Estimates, from a fitted model

# ML-estimated forbidden gap [eV]; ML-estimated total thermal conductivity [W/(m K)]; ML-estimated heat of formation [eV per atom]; ML-estimated Young's modulus [GPa]; ML-estimated Debye temperature θ_D [K]
CdIn4Sb4Se is 0.33 3.06 -0.23 52 194
InV₃.₉₉Sm₀.₀₁Se₈ is 0.18 1.82 -0.84 84 263
Ge2 Mn1 N4 Pd1 is 1.68 16.2 -0.20 189 486
C1 K3 O7 P1 Sn1 is 4.50 1.28 -2.17 49.9 320
Cu₀.₀₀₈₅Au₀.₀₀₁₅Ga₂Se₃ is 2.13 2.13 -0.83 58 241
Cs1 K1 S1 (P4/nmm, tetragonal) is 3.23 0.88 -1.31 21.4 165
La₀.₈Bi₁.₂S₃ is 1.10 0.71 -1.17 65 231
Y₁.₈Tb₀.₂Si₂Se₇ is 1.99 1.24 -1.27 52 228
Be2 O10 Rb1 V3 is 2.73 2.09 -2.54 68 393
La10 O1 S14 is 2.81 1.49 -2.59 85 281
Mg0.06Ti0.94NiO3 is 2.65 4.86 -2.47 235 612
Nd2.98V0.02WCl3O6 is 3.51 1.52 -3.08 128 338
Zn₀.₀₃Cu₂.₉₇NO₀.₃₉₆ is 1.64 3.63 0.08 73 268
Ag1 Br2 S4 Sb3 is 1.91 0.62 -0.39 31.7 175
C1 I1 Mn1 O3 Rb1 is 4.28 1.39 -1.70 32.9 218
Ca1 O1 S1 Sr1 is 4.35 4.61 -2.80 103 372